Machine-learning estimates, not calculations

Formula, Functional, W_sep [J/m2]
fcc Pd(111)/tetragonal Ta5Si3(110) junction, ML-r²SCAN+rVV10, 4.9
Cmcm CaTi2O4(001) on P63/mmc TaS2(0001), ML-r²SCAN+rVV10, 2.24
half-Heusler ThNiSn(110)/orthorhombic SrSnO3(001) junction, ML-r²SCAN+rVV10, 2.46
P6/mmm TaB2(0001) on Pm-3m BaMoO3(110), ML-r²SCAN+rVV10, 2.71